{"compound": "Ge3SiTe5", "space_group": "P21/c, no. 14", "method": "ML-HSE06 hybrid DFT", "shear modulus [GPa]": 10.6}
{"compound": "Sc2Mg3Ca9Te12Se3", "space_group": "P-1, no. 2", "method": "ML-r2SCAN meta-GGA", "electronic permittivity by r2SCAN": 6.74}